Surrogate-model predictions

monoclinic hafnium oxide, vacancy–Cu defect pair (v_{O}–Cu_{i})
functional: ML-predicted hybrid DFT (HSE06)
association energy (isolated defects minus complex) for v_{O}⁰ + Cu_{i}⁺ → (v_{O}-Cu_{i})⁺: 1.59 eV